Estimates for ideal, clean interfaces

formula & method & work of separation W_sep [J m-2] \\
\hline
P6/mmm VB2(10-12)/Immm V3B4(110) interface & ML-predicted r2SCAN+rVV10 & 4.5 \\